Mg6Hf9As16 (space group I-42m), (112) surface | ML-r2SCAN meta-GGA | specific surface energy 0.90 J/m2
non-crystalline phosphorus silicon oxynitride (P0.54Si0.46O1.708N0.375) | ML-r2SCAN+rVV10 (remark: a learned potential made the glass) | energy of formation ΔEf -2.28 eV per atom
YZrTa3O11 (space group C2), (112) surface | ML-r2SCAN meta-GGA | specific surface energy 1.25 J/m2
In0.25Ga0.75P/In0.6875Al0.3125P heterostructure grown on GaP(001) | ML-HSE06 with spin–orbit coupling (remark: this method failed a lab check) | valence-band edge of In0.25Ga0.75P above that of In0.6875Al0.3125P -0.01 eV